Machine-learning estimates for known or invented materials:

ML-r2SCAN meta-GGA run on TbAl2Mo2 (01-12) surface (P-3m1, trigonal) finished: vacuum work function = 3.90 eV
ML-r2SCAN+rVV10 run on Cu2Mg (01-13) surface (P-3m1, trigonal) finished: vacuum work function = 4.09 eV